Machine-learning estimates for real and hypothetical materials

With ML-DFT (r2SCAN), we obtain for Ca4InNiPt2 in P-6m2, #187 an interband imaginary permittivity ε″ at 1.5 eV of 12.0. Calculations on MoCrAgRh in P-42m with ML-DFT (r2SCAN) yield an interband imaginary permittivity ε″ at 1.5 eV of 39.2.